These calculated values have been blurred a little, so none is exact

When Cr hopping between interstitial positions in boron nitride (space group P63/mmc) (hexagonal, neutral charge state) is calculated with approximate HSE06 (remark: At the highest saddle the closed shell isn't the lowest electronic state; If the spin changes on the way, to 4 unpaired electrons, the barrier in r2SCAN could be as low as 0.35 eV; If the spin changes on the way, to 4 unpaired electrons, the barrier in HSE06 could be as low as 0.19 eV; If the spin changes on the way, to 2 unpaired electrons, the barrier in r2SCAN in the smaller cell could be as low as 1.31 eV), the migration barrier (within the (0 0 1) plane) is 2.33 eV.
We ran approximate HSE06 on Au hopping between interstitial positions in SiGe (space group F-43m) (ordered zinc-blende, 1+ charge state) and found that its migration barrier (in all three dimensions) is 0.53 eV.